Estimates, from a fitted model

# ML-estimated highest optical phonon frequency [THz]; ML-estimated formation enthalpy [eV/atom]; ML-estimated volume per atom [Å³/atom]; ML-estimated thermal conductivity [W/(m K)]
CaH₂CO₃F: 98 -2.03 10.37 1.88
ClLiO₆Sr₂: 27 -1.84 11.79 1.70
NdAuO₃: 19 -2.05 14.27 3.23
Cs2NaGaF6: 16 -3.11 17.18 1.35
Pr1.2Gd0.8Zr2O7: 23 -3.81 13.76 1.47
NdInSb₂: 4.6 -0.75 28.2 13.0
PrFe₃C (Pm-3m, #221): 16 -0.18 13.56 6.8
Ba₂AlNi₂Sb₂F₅: 15 -2.40 18.63 6.3